Compound	Symmetry	Method	Remark	Result
Zn2Ta2O7	Fd-3m	ML-HSE	-	optical dielectric constant 4.69
InxAl1−xN (x = 0.25)/AlxGa1−xN (x = 0.75), coherently strained to (0001)-oriented AlN	-	ML-HSE06 with spin–orbit coupling	this method failed a lab check	conduction band offset of Al0.75Ga0.25N with respect to In0.25Al0.75N 1.05 eV